- Y₄Mg₇Ge₆ in #12: ML-DFT (r2SCAN) formation energy per atom -0.60 eV per atom
- CoIn₅O₈ in #216, (111) surface plane: ML-RPBE RPBE ΔE_ads(*H) -0.43 eV
- RhZn3As3 in P6222, (10-13) surface: ML-DFT (r2SCAN) electron work function 4.74 eV
- Rb₃AsSe₄ in #62: ML-hybrid DFT (HSE06) predicted band gap 2.36 eV
- S₂₂H₂₄Cl₂O₆ in #2: ML-r2SCAN+rVV10 effective mass of holes 9.8 m₀
- TiAl (110) (P4/mmm) on top of GeTe (110) (Fm-3m): ML-r2SCAN+rVV10 with HSE06 band edges (remark: this method failed a lab check) n-type Schottky barrier 0.26 eV
- Ti3VC4 in P2/m, Ti migration by the vacancy mechanism, path: the easiest: ML-r2SCAN on a learned potential's paths migration barrier E_m 3.32 eV
- Na₂ZnSiO₄ in #14, (102) surface plane: ML-DFT (r2SCAN) specific surface energy 0.73 J m⁻²